# Properties predicted by machine learning for materials that may not exist (not simulated directly)

When La<sub>3</sub>Nb<sub>2</sub>V<sub>4</sub>Pb<sub>3</sub>N<sub>12</sub> (R3m, no. 160) is calculated with ML-r2SCAN meta-GGA, the ⟨ε<sub>2</sub>^inter⟩ (800–2500 nm) is 20.